Properties predicted by machine learning for possibly hypothetical materials (not calculations)

We ran ML-PBEsol on a neutral Cu vacancy in CaCu4Ga in F-43m (Cu-rich) and found that its formation energy is 0.72 eV.
When a neutral Sb vacancy in Cu2(SbO4)F in C2/c (Sb-rich) is calculated with ML-r²SCAN, the formation energy is 9.06 eV.
We ran ML-r²SCAN on neutral Va_S in Nd3CoAlS7 in P63 (S-rich limit) and found that its formation energy is 2.50 eV.
When neutral Va_Ag in Ag2HgSnTe2S2 in C2 (Ag-rich limit) is calculated with ML-r²SCAN+rVV10, the formation energy is 0.48 eV.
When neutral Va_Pt in Pt6ClSn2 in C2/c (Pt-rich limit) is calculated with ML-r²SCAN, the formation energy is 0.11 eV.
We ran ML-r²SCAN on a neutral Ba vacancy in BaBi4Ti2Sn2O15 in Cmc21 (Ba-rich) and found that its formation energy is 9.32 eV.
When neutral Va_Te in MoTe in Cmcm (Te-rich limit) is calculated with ML-r²SCAN, the formation energy is 2.44 eV.
When neutral Va_Sb in ordered Sb2Se1.5S1.5 in Pmc21 (Sb-rich limit) is calculated with ML-r²SCAN+rVV10, the formation energy is 2.23 eV.
When neutral Va_O in CaMoO4 in P2/c (O-rich limit) is calculated with ML-r²SCAN+U, the formation energy is 4.24 eV.
When neutral Va_O in CsNaMnAs2O6 in P21/c (O-rich limit) is calculated with ML-r²SCAN+U, the formation energy is 2.83 eV.
We ran ML-r²SCAN on a neutral C vacancy in CPt3 in I4/mmm (C-rich) and found that its formation energy is -0.54 eV.
We ran ML-r²SCAN+rVV10 on neutral Va_La in La3GaSb5 in R-3 (La-rich limit) and found that its formation energy is 5.03 eV.
We ran ML-r²SCAN on neutral Va_Sr in SrAg4Sb2 in R-3m (Sr-rich limit) and found that its formation energy is 2.96 eV.
When a neutral Cd vacancy in Be4CdAgTe2Se5 in P21/m (Cd-rich) is calculated with ML-r²SCAN+rVV10, the formation energy is 1.68 eV.
We ran ML-r²SCAN+rVV10 on a neutral Se vacancy in Ca3GeSe4 in R3m (Se-rich) and found that its formation energy is 3.74 eV.
When a neutral Bi vacancy in AlNiBi4Ir8Pd8 in P4mm (Bi-rich) is calculated with ML-r²SCAN, the formation energy is 2.07 eV.
We ran ML-r²SCAN on neutral Va_N in ordered BeSi0.5Ge0.5N2 in P3121 (N-rich limit) and found that its formation energy is 4.62 eV.
We ran ML-r²SCAN on a neutral Li vacancy in Li3MnO3 in P42/mnm (Li-rich) and found that its formation energy is 3.54 eV.
When neutral Va_Mo in TaMo2B2 in P4/mbm (Mo-rich limit) is calculated with ML-r²SCAN, the formation energy is 2.47 eV.
We ran ML-r²SCAN on neutral Va_Mg in MgRuCd4 in I4/mcm (Mg-rich limit) and found that its formation energy is 1.46 eV.
When neutral Va_S in CaGa2S4 in Fddd (S-rich limit) is calculated with ML-r²SCAN, the formation energy is 3.01 eV.
When neutral Va_O in CdO2 in P42/mnm (O-rich limit) is calculated with ML-r²SCAN+U, the formation energy is 0.43 eV.
We ran ML-r²SCAN on neutral Va_N in Ta2Sb2W2N5 in P3m1 (N-rich limit) and found that its formation energy is 2.03 eV.
When neutral Va_In in InSbSe in Cmcm (In-rich limit) is calculated with ML-r²SCAN+rVV10, the formation energy is 1.72 eV.